{"compound": "Ag2Zn2Al", "space_group": "C2/c, #15", "method": "ML-r²SCAN, quasi-harmonic to first order", "mean linear thermal expansion coefficient at room temperature from r2SCAN [×10⁻⁶ K⁻¹]": 20.6}
{"compound": "ordered CoGe0.25Si1.75", "space_group": "P-43m, #215", "method": "ML-r²SCAN, quasi-harmonic to first order", "mean linear thermal expansion coefficient at room temperature from r2SCAN [×10⁻⁶ K⁻¹]": 8.8}
{"compound": "Ag15RhIn16", "space_group": "R3", "method": "ML-r²SCAN, quasi-harmonic to first order", "mean linear thermal expansion coefficient at room temperature from r2SCAN [×10⁻⁶ K⁻¹]": 21.2}
{"compound": "ordered Rb1.5K0.5NaFeF6", "space_group": "Pn-3m, #224", "method": "ML-r²SCAN, quasi-harmonic to first order", "mean linear thermal expansion coefficient at room temperature from r2SCAN [×10⁻⁶ K⁻¹]": 32.3}
{"compound": "Au4Zn4Sn", "space_group": "I4/m, #87", "method": "ML-r²SCAN, quasi-harmonic to first order", "mean linear thermal expansion coefficient at room temperature from r2SCAN [×10⁻⁶ K⁻¹]": 20.0}
{"compound": "Sc6In2N5", "space_group": "P6_3/mmc, #194", "method": "ML-r²SCAN+rVV10, quasi-harmonic to first order", "mean linear thermal expansion coefficient at room temperature from r2SCAN [×10⁻⁶ K⁻¹]": 8.6}
{"compound": "C16H17NO", "space_group": "P2_1, #4", "method": "ML-r2SCAN meta-GGA", "average linear thermal expansion coefficient at room temperature [×10⁻⁶ K⁻¹]": 23.2}
{"compound": "Y6MoO12", "space_group": "R-3, #148", "method": "ML-r2SCAN meta-GGA", "average linear thermal expansion coefficient at room temperature [×10⁻⁶ K⁻¹]": 8.8}